These notes report only estimates from a machine-learned model of what the named methods would give, not calculations or measurements. Some random noise has been added.

[ML-estimated r²SCAN+rVV10] The relaxed work of separation for an overlayer of Ca(001) on aluminium diboride-type ScB$_2$(10$\bar{1}$1) with a sheet density of 2.4e14 O atoms per cm² at the buried interface (remark: this method has passed no lab check, and failed one on pairs that react) is 1.98 J m⁻².
The ML-estimated r²SCAN film-substrate work of separation (including relaxation, with the impurity remaining on the surface where it is more stable) for HfO$_2$(210) (polar orthorhombic hafnia type) covered first with S at an areal density of 9.6 nm^-2 and then with TiAl(101) (remark: not checked against measurements) is about 0.7 J m⁻².
Entry for an overlayer of Tl(0001) on C40-type TaSi$_2$(10$\bar{1}$1) with Cl at a dose of 8.1e14 cm^-2 at the buried interface (remark: this method has passed no lab check, and failed one on pairs that react): ML-estimated r²SCAN+rVV10 relaxed work of separation = 0.6 J m⁻².
We report the ML-estimated HSE06 binding energy Eb (isolated defects minus complex) for neutral pair from neutral constituents for In on Ge's site next to S on Ge's site in zinc-blende SiGe (F-43m, an ordered alloy) as about 1.28 eV.
